Neural-network predictions for known or invented materials (not calculations):

ML-r2SCAN run on ZnNb2SiS4F6 (Cm) finished: formation energy = -2.2 eV per atom
ML-r²SCAN+U on a learned potential's paths run on CoSr2SbO6 (C2/m), oxygen vacancy (v_O) diffusion, ion charge: -2, path: the easiest finished: migration barrier = 0.8 eV
ML-r²SCAN and r²SCAN+rVV10 run on SnZnAg2S4 (Fmm2) finished: static dielectric constant = 10
ML-r²SCAN+rVV10 run on ML bismuth oxyiodide on a Nb2CS2 electrode finished: unrelaxed work of separation = 0.3 J/m²
ML-r2SCAN run on La4SbO4I (C2/m) finished: electronic permittivity by r2SCAN = 7.1
ML-r²SCAN with HSE06 band edges run on copper disulfide/F-terminated diamond(110) contact (remark: this method failed a lab check) finished: electron barrier = 1.2 eV
ML-r²SCAN+rVV10 with HSE06 band edges run on potassium antimonide (10-10) [P63/mmc] contacted by tantalum(111) [Im-3m] (remark: this method failed a lab check) finished: electron barrier = -0.2 eV
ML-r²SCAN+rVV10 run on LaAcO3(001) (Cm) finished: ionization energy = 4.4 eV
ML-r²SCAN with HSE06's shift run on amorphous SbTeS (atomic ratio Sb:Te:S = 45:35:20) (remark: a learned potential made the glass; this method failed a lab check) finished: estimated Tauc gap = 0.8 eV
ML-r2SCAN run on amorphous Zn–Si–Sr–O (29.1 at.% Zn, 11.9 at.% Si, 3.1 at.% Sr and 55.9 at.% O) (remark: a learned potential made the glass) finished: static dielectric constant = 10
ML-HSE06+D3 run on V4BeMg3S12 (P1) (remark: without LO-TO splitting) finished: highest zone-center phonon = 555 cm⁻¹
ML-r²SCAN+rVV10 run on Zn3Sc3Ge8Te15Se2F3 (Cmcm) (remark: without LO-TO splitting) finished: highest zone-center phonon = 353 cm⁻¹
ML-r2SCAN run on NbHfSi (P-62m) finished: formation energy = -0.7 eV per atom
ML-r2SCAN run on YIr/amorphous alumina gate stack (remark: a learned potential made the glass) finished: unrelaxed work of separation = 2.7 J/m²
ML-r²SCAN with hybrid band edges run on amorphous Nd0.9Cd0.1O1.45 gate dielectric on ML molybdenum diselenide (remark: a learned potential made the glass; this method failed a lab check; 4f levels left out) finished: electron barrier = 2.8 eV
ML-r2SCAN run on amorphous SiO2/HfO2 with an oxide layer of 75% Lu and 25% Ti (remark: a learned potential made the glass; this method failed a lab check; the HfO2 is largely crystalline) finished: threshold shift = -0.15 V
ML-r2SCAN run on Mg3Si2 (R-3c) finished: shear modulus = 32 GPa
ML-r2SCAN run on C13H22O5 (P21212) finished: hole mass = 14 m_e
ML-r²SCAN+rVV10 run on K8PaTa7As16 (P63mc), Ta and K on each other's sites, charge: 0 finished: energy to exchange two nearby atoms = 3.5 eV
ML-r²SCAN+rVV10 run on KErS2(0001) [R-3m] grown on RbHoO2(10-14) [R-3m], coincidence cell 3 (remark: this method failed a lab check) finished: work of separation = 0.4 J/m²
ML-r2SCAN run on Al2Ge2S7 (Pmn21) finished: shear modulus = 16 GPa
ML-r²SCAN+rVV10 with HSE06 band edges run on Cu(001) on MgF2(101) (rutile structure) finished: electron barrier = 3.1 eV
ML-r²SCAN+rVV10 run on HgC3NH4Cl2 (P-1) finished: hole mass = 2.5 m_e
ML-r2SCAN run on Pt7Co7Fe14Hf6N12 (F-43m) finished: bulk modulus = 231 GPa